Surrogate-model predictions

We ran ML-estimated HSE06 hybrid DFT on a gallium–nickel defect pair (Ga$_{B}$–Ni$_{i}$) in h-boron nitride in P6$_3$/mmc and found that its binding energy E$_b$ ((Ga$_{B}$-Ni$_{i}$) (q = +1) formed from Ga$_{B}$ (q = 0) + Ni$_{i}$ (q = +1), > 0 is attractive) is 0.63 eV.
We ran estimated HSE06 hybrid DFT on a lithium–vacancy defect pair (Li$_{Si}$–V$_{Si}$) in β-silicon nitride in P6$_3$/m (remark: shallow levels aren't counted) and found that its double acceptor level (2-/1-) above E$_v$ is 2.02 eV.
When a vacancy of Ge next to a vacancy of Ge in α-quartz GeO2 in P3121 is calculated with ML-estimated HSE06 hybrid DFT (remark: shallow levels aren't counted), the acceptor level (1-/0) above E$_v$ is 3.47 eV.
When As on O's site next to N on O's site in monoclinic ZrO2 in P21/c is calculated with estimated HSE06 hybrid DFT, the binding energy E$_b$ ((As$_{O}$-N$_{O}$) (q = 0) formed from As$_{O}$ (q = +1) + N$_{O}$ (q = -1), > 0 is attractive) is 1.31 eV.
We ran ML-estimated HSE06 hybrid DFT on Li on Hf's site next to Zr on Hf's site in monoclinic HfO2 in P21/c and found that its binding energy E$_b$ ((Li$_{Hf}$-Zr$_{Hf}$) (q = 0) formed from Li$_{Hf}$ (q = 0) + Zr$_{Hf}$ (q = 0), > 0 is attractive) is 0.06 eV.
When a lutetium–tin defect pair (Lu$_{Ge}$–Sn$_{Si}$) in zincblende SiGe (atomically ordered alloy) is calculated with ML-predicted HSE06 hybrid DFT, the binding energy E$_b$ (Fermi energy at the valence band edge, > 0 is attractive) is 0.37 eV.
When an aluminum–iron defect pair (Al$_{Hf}$–Fe$_{i}$) in hafnium silicate (HfSiO$_4$) in I4$_1$/amd is calculated with ML-estimated HSE06 hybrid DFT (remark: shallow levels aren't counted), the triple donor level (2+/3+) above E$_v$ is 0.52 eV.
When a gallium–rhenium defect pair (Ga$_{Si}$–Re$_{Si}$) in alpha-quartz silica in P3$_2$21 is calculated with ML-HSE06 hybrid DFT (remark: shallow levels aren't counted), the double acceptor level (2-/1-) above E$_v$ is 7.21 eV.
We ran ML-HSE06 hybrid DFT on Be on Si's site next to Cl on Si's site in 4H-SiC in P63mc and found that its binding energy E$_b$ ((Be$_{Si}$-Cl$_{Si}$) (q = -2) formed from Be$_{Si}$ (q = -2) + Cl$_{Si}$ (q = 0), > 0 is attractive) is 0.71 eV.
When C on Zn's site next to interstitial O in ZnTe in F-43m is calculated with ML-estimated HSE06 hybrid DFT, the binding energy E$_b$ ((C$_{Zn}$-O$_{i}$) (q = 0) formed from C$_{Zn}$ (q = 0) + O$_{i}$ (q = 0), > 0 is attractive) is 0.72 eV.
We ran ML-r2SCAN meta-GGA on vanadium migration by the interstitial mechanism in InGaZnO4 in P2/m (ordered crystalline, charge +2) and found that its migration barrier is 1.09 eV.
When V$_{Si}$-mediated Zn$_{Si}$ diffusion in nickel disilicide (NiSi$_2$) in Fm-3m (fluorite-type) is calculated with ML-estimated r2SCAN meta-GGA, the migration barrier is 1.79 eV.
We ran ML-predicted HSE06 hybrid DFT on a beryllium–germanium defect pair (Be$_{Al}$–Ge$_{Al}$) in alpha-alumina and found that its binding energy E$_b$ (Fermi energy at the conduction band edge, > 0 is attractive) is -0.85 eV.
We ran ML-estimated r2SCAN meta-GGA on O migration by the vacancy mechanism in AlN in P63mc (wurtzite, on N's site, paired with a vacancy of N, charge +4) and found that its migration barrier is 2.46 eV.
When W on Hf's site next to interstitial Cr in HfZrO4 in Pc (an ordered alloy) is calculated with ML-HSE06 hybrid DFT, the binding energy E$_b$ ((W$_{Hf}$-Cr$_{i}$) (q = +4) formed from W$_{Hf}$ (q = +2) + Cr$_{i}$ (q = +2), > 0 is attractive) is -0.03 eV.
We ran ML-predicted HSE06 hybrid DFT on a nitrogen–fluorine defect pair (N$_{O}$–F$_{i}$) in cuprous oxide (Cu$_2$O) in Pn-3m and found that its binding energy E$_b$ (Fermi energy at the valence band edge, > 0 is attractive) is 1.14 eV.